* NaSr3Y3Sn5O18 (P21/m), (1 0 -1)-oriented surface: ML-r2SCAN meta-GGA ionisation energy 5.4 eV
* Li2Co3O6 (Cc), (22-1) surface: ML-r2SCAN meta-GGA ionisation energy 5.0 eV
* Mg3O2Se (P-43m), (111) surface: ML-r2SCAN meta-GGA ionisation energy 5.3 eV
* Hg2Sb3Cl (C2/c), (312) surface: ML-r2SCAN+rVV10 ionisation energy 5.2 eV
* Cs4Ca3Cl10 (I4/mmm), (0 0 1)-oriented surface: ML-r2SCAN+rVV10 ionisation energy 6.6 eV
* F2AuGaTe4 (I-42m), (1 0 2)-oriented surface: ML-r2SCAN+rVV10 ionisation energy 5.3 eV
* RbTaN2 (Pbca), (100) surface: ML-r2SCAN meta-GGA ionisation energy 2.8 eV
* O6N4 (P42/mnm), (110) surface: ML-r2SCAN meta-GGA ionisation energy 7.9 eV
* aluminium tantalate (I41md), (1 0 0)-oriented surface: ML-r2SCAN meta-GGA ionisation energy 7.9 eV
* RbK2VS4 (I-42m), (1 0 1)-oriented surface: ML-r2SCAN meta-GGA ionisation energy 4.5 eV
* germanium diselenide (P21/c), (0 0 1)-oriented surface: ML-r2SCAN+rVV10 ionisation energy 6.1 eV
* FrBrF6 (R-3), (11-20)-oriented surface: ML-r2SCAN meta-GGA ionisation energy 8.2 eV
* Cs4MgSb2 (R-3m), (0001)-oriented surface: ML-r2SCAN meta-GGA ionisation energy 2.3 eV
* CsKFe2S4 (C2), (0 0 1)-oriented surface: ML-r2SCAN+rVV10 ionisation energy 4.1 eV
* Mg3NbO4 (I-43m), (1 1 0)-oriented surface: ML-r2SCAN meta-GGA ionisation energy 2.9 eV
* Ba2SrBiB4F21 (C2/c), (3 1 0)-oriented surface: ML-r2SCAN meta-GGA ionisation energy 8.9 eV
* Cs(N2O3)(NO3) (P1), (-1 1 1)-oriented surface: ML-r2SCAN meta-GGA ionisation energy 6.5 eV
* Sr3Tb4O9 (R32), (01-12)-oriented surface: ML-r2SCAN meta-GGA (remark: 4f levels left out) ionisation energy 4.3 eV
* TeI3Cl (Pmn21), (0 1 0)-oriented surface: ML-r2SCAN+rVV10 ionisation energy 6.5 eV
* SnSbSe2F (P321), (0001) surface: ML-r2SCAN+rVV10 ionisation energy 5.3 eV
* CsSrAsO3 (P3), (01-13)-oriented surface: ML-r2SCAN meta-GGA ionisation energy 3.9 eV
* V4B5O5F13 (P312), (0001)-oriented surface: ML-r2SCAN+rVV10 ionisation energy 4.4 eV
* Ra2HfZrO6 (Fm-3m), (311) surface: ML-r2SCAN meta-GGA ionisation energy 4.7 eV
* La2ScGaO6 (P21/c), (0 0 1)-oriented surface: ML-r2SCAN meta-GGA ionisation energy 5.4 eV
* Na3AlNb2O6 (R-3m), (0001) surface: ML-r2SCAN meta-GGA ionisation energy 2.8 eV
* LiCuMgSnS4 (Pc), (100) surface: ML-r2SCAN+D4 ionisation energy 5.4 eV
* HgSc2SiAs4 (I-42m), (1 0 1)-oriented surface: ML-r2SCAN+rVV10 ionisation energy 4.9 eV
* TcSSe (F-43m), (1 0 0)-oriented surface: ML-r2SCAN meta-GGA ionisation energy 5.2 eV
* Cd2Zn2Te3S (C2), (101) surface: ML-r2SCAN meta-GGA ionisation energy 5.7 eV
* HgGa2SiAs4 (Pmn21), (1 1 0)-oriented surface: ML-r2SCAN meta-GGA ionisation energy 5.1 eV
* ZnCoSe2 (P-4m2), (1 1 4)-oriented surface: ML-r2SCAN meta-GGA ionisation energy 5.6 eV
* TaO(VO4) (Pna21), (100) surface: ML-r2SCAN meta-GGA ionisation energy 8.5 eV